Approximate values from a learned model for real and hypothetical materials.

Task: estimate the ML model of a dielectric-dependent hybrid + spin-orbit coupling result for the SrHfxTi1−xO3 (x = 0.5)–SrSnO3 heterointerface (substrate: BaSn0.5Ge0.5O3(001)) (remark: this method failed a lab check).
Answer: hole barrier from the first layer into the second 0.51 eV

Q: What does ML-r²SCAN+rVV10 give for trigonal KNaZn2As2 in P-3m1?
A: The predicted band gap is 0.91 eV.

Q: What does ML-r²SCAN+rVV10 give for amorphous yttrium boron oxynitride (B/(Y+B) = 0.2, N/(N+O) = 0.39) (remark: a learned potential made the glass)?
A: The density is 4.79 g/cm³.

Q: What does ML-r²SCAN+rVV10 give for a tetragonal Y39Cd6Sb8Pb3(100) slab in I4/mmm?
A: The work function is 3.39 eV.

Task: estimate the ML-r²SCAN+rVV10 result for hexagonal Ba3Se2S in P63/mmc.
Answer: mean electron mass 0.48 electron masses

Task: estimate the ML-r²SCAN+rVV10 result for the B-terminated ScB2(11−21) (aluminium diboride structure)–CuPd(110) interface (remark: this method failed a lab check).
Answer: work of separation 3.92 J/m²

Q: What does ML-r²SCAN with HSE06 band edges give for magnesium on the aluminum site (MgAl) in orthorhombic magnesium thioaluminate (MgAl2S4) in Cmcm (Δμ at the growth limit of lowest defect ΔH_f) (remark: further charges may be stable)?
A: The formation energy with Fermi level in mid gap is 0.06 eV.

Task: estimate the ML-DFT (r2SCAN) result for tetragonal Ta4ZnGaNiAu in P4mm.
Answer: plasma frequency 4.24 eV